The numbers that follow are not calculations or measurements: all are machine-learned estimates of what the specified method would give. Some random noise has been added.

Note on the vacancy-La pair (VO–LaSi) in sinoite (Si2N2O): association energy (neutral pair from neutral constituents, > 0 is attractive) with ML-HSE06 is about 4.4 eV.
The table lists the ML-r²SCAN segregation energy per dopant atom for the N_Si substitutional defect sitting between the platinum digermanide film and the silicon(001) surface (remark: an idealized interface) as about -2.11 eV.
We consider aluminum(111) deposited over B impurities at 3.2e14 cm⁻² on aluminum nitride (10-10) (remark: not checked against measurements), for which the ML-r²SCAN relaxed work of separation (cost per unit area of detaching the film, with the impurity on the more favourable face) is 2.0 J/m^2.
Checked the ML-r²SCAN relaxed work of separation (impurity left on the energetically preferred surface) for ditungsten boride (101) covered first with 1.1e15 atoms/cm² of B and then with AgMg(110) (remark: not checked against measurements) and got about 2.1 J/m^2.
The value we adopt for the ML-HSE06 trapping energy (energy released when the neutral cluster binds one more neutral interstitial) of one O atom in an interstitial position held at the vacancy-centred As2V cluster in diamond cubic Si (Fd-3m) is 2.57 eV.
If you need the relaxed work of separation (impurity left on the energetically preferred surface) for the tantalum(110)/aluminum fluoride (10-10) stack with a sheet density of 5.8e14 F atoms per cm² between the layers (remark: this method failed a lab check: a work of adhesion's change between two substrates), ML-r2SCAN+rVV10 gives about 0.71 J/m^2.
The entry for a single N interstitial bound to a vacant site bordered by two In in substitutional positions in silicon (Si) (remark: all defects neutral) records the ML-HSE06 interstitial trapping energy as 3.9 eV.
The ML-HSE06 value of the association energy (positive means attraction) for neutral defects for Sr on Ge's site next to Zr on Si's site in zinc-blende SiGe (F-43m, an ordered alloy) is 2.44 eV.
Method: ML-HSE06; property: total cluster binding energy; structure: a cluster of one B and one Te substituted next to a vacancy in Si (remark: all defects neutral); value: about 3.51 eV.
The ML-HSE06 functional places the binding energy for neutral pair from neutral constituents (positive if bound) for the vacancy–F complex (VSi–FSi) in zinc-blende SiGe (F-43m, ordered alloy) at 2.0 eV.
The ML-r²SCAN functional places the relaxed interfacial work of separation for the vanadium(110)/K-ended potassium magnesium fluoride (001) junction incorporating N at a coverage of 0.12 ML (remark: not checked against measurements) at 0.4 J/m^2.
The ML-HSE06 data give the complex binding energy (positive = bound) for neutral pair from neutral constituents for the Co_i–W_Ge pair in tetragonal GeO2 as 1.2 eV.
The relaxed separation work that ML-r2SCAN+rVV10 assigns to a layer of scandium(0001) on a substrate of disilicon dinitride oxide (110) with P at a coverage of 1.10 ML sandwiched between them (remark: this method failed its lab check) is about 1.63 J/m^2.
Checked the ML-HSE06 vacancy-dopant cluster binding energy (amount by which the neutral cluster lies below all its isolated neutral parts) for a monovacancy with one Zn and three Bi substituted in its first shell in diamond cubic Si (Fd-3m) and got 7.18 eV.
Question: For a pair made of an In substitutional and a Zn substitutional in Si-I, what is the binding energy (positive means attraction) for neutral pair from neutral constituents in ML-HSE06? Answer: 0.7 eV.
[ML-HSE06] The binding energy (positive if they attract) (between neutral defects) for interstitial Mn next to interstitial vanadium in CuAu-I ordered InGaAs2 (P-4m2, an ordered alloy) is about 3.0 eV.
Method: ML-r²SCAN; property: bulk-to-interface transfer energy (dopant energy at the best interface site minus that in the semiconductor); structure: interstitial Ag at the plane of contact between ytterbium and SiGe(001) (remark: an idealized interface); value: about -3.70 eV.
